Estimated by a model fitted to DFT

ML-estimated HSE06 run on o-HfO2 (space group Pca21), Ta substituting for Hf beside Sn replacing a Hf atom finished: binding energy (positive if they attract) (Sn_Hf(-2) + Ta_Hf(-2) → Sn_Hf–Ta_Hf(-4)) = -0.18 eV
estimated HSE06 run on 4H-SiC (space group P63mc), Si on C's site next to interstitial Li finished: pair binding energy for a Fermi level at mid-gap = 0.36 eV
ML-predicted HSE06 run on beta-Ga2O3, Nb_Ga-S_O pair finished: binding energy (positive if they attract) (Nb_Ga(+2) + S_O(+2) → Nb_Ga–S_O(+4)) = -1.13 eV
ML-HSE06 run on α-Al2O3, Mn_Al-Cr_i pair finished: binding energy (positive if they attract) (Mn_Al(+1) + Cr_i(+3) → Mn_Al–Cr_i(+4)) = -1.01 eV
ML-predicted HSE06 run on wurtzite GaN, 1NN complex of Ca occupying one Ga site with one Hf atom in place of a host Ga atom finished: energy released by the reaction Ca_Ga(0) + Hf_Ga(+1) → Ca_Ga–Hf_Ga(+1) = 0.24 eV
ML-estimated HSE06 run on wurtzite AlN, one As atom in place of a host N atom next to the V_Al defect finished: stabilization energy of the pair in As_N(0) + v_Al(0) → As_N–v_Al(0) = 4.35 eV
estimated HSE06 run on monoclinic ZrO2 (space group P21/c), Ca on Zr's site next to Zn on Zr's site finished: binding energy (Fermi level at the conduction band's bottom) = -0.5 eV
ML-predicted HSE06 run on Hf0.5Zr0.5O2 in hafnia's polar orthorhombic form, with Hf and Zr in alternate (001) planes, C on O's site next to Si on Zr's site finished: binding energy (positive if they attract) (C_O(+1) + Si_Zr(0) → C_O–Si_Zr(+1)) = 2.35 eV
ML-predicted HSE06 run on silicon, vacancy on the Si sublattice and Al on the Si sublattice side by side finished: defect-pair binding energy for Al_Si(-1) + v_Si(-1) → Al_Si–v_Si(-2) = 0.83 eV